Predictions of a model fitted to DFT for real and hypothetical materials

[ML-r2SCAN] B₉CaLi (C2/m): conduction-band effective mass = 0.39 mₑ
[ML-r2SCAN] Ba2GdRuO6 (Fm-3m): conduction-band effective mass = 0.71 mₑ
[ML-r2SCAN] F₈K₆Zn (Fm3̄m): conduction-band effective mass = 0.62 mₑ
[ML-r2SCAN+U] Mn2CrTaO6 (P21): conduction-band effective mass = 4.1 mₑ
[ML-r2SCAN] Be₂Cs₃F₈K (P3̄m1): conduction-band effective mass = 0.50 mₑ
[ML-r2SCAN+rVV10] Ba₈Sb₆Sr (P2₁/m): conduction-band effective mass = 0.50 mₑ
[ML-r2SCAN] Ca₄Ce₂O₉ (P2₁/c): conduction-band effective mass = 48 mₑ
[ML-r2SCAN] AgO₈TeZr₂ (C2/m): conduction-band effective mass = 3.0 mₑ
[ML-r2SCAN] PtGe2Si21O48 (C2): conduction-band effective mass = 27.0 mₑ
[ML-r2SCAN+rVV10] NaSbO₃·H₂O (C2/m): conduction-band effective mass = 0.45 mₑ
[ML-r2SCAN] C₆K₂O₁₅Ti (P1̄): conduction-band effective mass = 13.7 mₑ
[ML-r2SCAN] B₂BrGaN₄Sr₂ (C2/c): conduction-band effective mass = 0.45 mₑ
[ML-r2SCAN] C₃F₃NdO₆Pr₂ (Cmcm): conduction-band effective mass = 3.2 mₑ
[ML-r2SCAN] Mg₄S₅Zn (P2₁): conduction-band effective mass = 0.269 mₑ
[ML-r2SCAN+U] Mn₂O₇Pb₃ (P1): conduction-band effective mass = 1.25 mₑ
[ML-r2SCAN] MgN₃Re (Ama2): conduction-band effective mass = 1.16 mₑ
[ML-r2SCAN] CaGa₂O₆Pt (P2₁/c): conduction-band effective mass = 2.26 mₑ
[ML-r2SCAN+U] Ba₃Hf₂MnO₉ (P3̄m1): conduction-band effective mass = 3.2 mₑ
[ML-r2SCAN] Br₂KO₆Rb (Amm2): conduction-band effective mass = 1.31 mₑ
[ML-r2SCAN+rVV10] LiP₂Se₆V (R3m): conduction-band effective mass = 4.7 mₑ
[ML-r2SCAN] strontium pyrotantalate (Fd3̄m): conduction-band effective mass = 0.67 mₑ
[ML-r2SCAN] Cu₄Mg₂O₂₁V₆ (P1): conduction-band effective mass = 15.3 mₑ
[ML-r2SCAN+U] H₄Ni₃O₅ (P3₂): conduction-band effective mass = 1.15 mₑ
[ML-r2SCAN+rVV10] BrMnSe₁₅W₇ (C2): conduction-band effective mass = 2.66 mₑ
[ML-r2SCAN+U] CoNi₁₆O₃₂Si₇ (P1): conduction-band effective mass = 26.2 mₑ
[ML-r2SCAN] Cd₂Cs₂O₄Sr (C2/m): conduction-band effective mass = 0.42 mₑ
[ML-r2SCAN+U] InO₁₂Rb₄U₃ (I4/mmm): conduction-band effective mass = 10.9 mₑ
[ML-r2SCAN] BaBi₂Ga₂O₁₂Ra₃ (P1̄): conduction-band effective mass = 0.219 mₑ
[ML-r2SCAN+rVV10] B₁₈BrH₁₃ (P1̄): conduction-band effective mass = 5.4 mₑ
[ML-r2SCAN] AlH₂O₄Rh (P2₁/m): conduction-band effective mass = 1.58 mₑ
[ML-r2SCAN+rVV10] Al₂CS (Pna2₁): conduction-band effective mass = 0.42 mₑ
[ML-r2SCAN, over all directions] Ag₃AuO₁₆Sc₄Zn₈ (P3̄m1): conduction-band effective mass = 0.50 mₑ